Approximate values from a learned model for known or invented materials (not first-principles results):

Task: estimate the ML-DFT (r2SCAN) result for amorphous SiO2/HfO2 with an oxide layer of 75% Mo and 25% Pb (remark: a learned potential made the glass; this method failed a lab check; the HfO2 is largely crystalline).
Answer: V_t shift -0.473 V

Q: What does ML-DFT (r2SCAN) give for an amorphous SiO2/HfO2 stack with an oxide layer whose cations are 50% beryllium and 50% thulium (remark: a learned potential made the glass; this method failed a lab check; the HfO2 is largely crystalline)?
A: The V_t shift is -0.133 V.